Estimated by a model fitted to DFT

At the estimated r²SCAN level, vacancy-assisted diffusion of substitutional Mn on Si sites in C54 titanium disilicide shows a migration barrier of 1.25 eV.

At the ML-HSE level, K migration by the interstitial mechanism in Cu2O [Pn-3m] (cuprite, charge +1) shows a migration barrier of 0.24 eV.

According to ML-predicted HSE, Pᵢ migration in bulk 2H-tungsten disulphide (charge state -1) has a migration barrier of 1.07 eV.

According to estimated HSE, Siᵢ migration in tetragonal stannous oxide (charge state +2) has a migration barrier of 1.12 eV.

According to ML-r²SCAN, vacancy-assisted diffusion of substitutional Y on Mg sites in rock-salt magnesia (charge state -1) has a migration barrier of 2.79 eV.

At the ML-HSE level, Wᵢ migration in wurtzite gallium(III) nitride (charge state 0) shows a migration barrier of 1.82 eV.

At the estimated HSE level, Pdᵢ migration in zinc-blende gallium(III) phosphide (charge state +2) shows a migration barrier of 0.83 eV.

According to ML-r²SCAN, Coᵢ migration in zinc-blende cadmium(II) telluride (charge state -1) has a migration barrier of 0.63 eV.